orthorhombic Ge4Li8SSe8Te3 (Cmc21, No. 36) by ML-r2SCAN and r2SCAN+rVV10 → static dielectric constant κ 8.1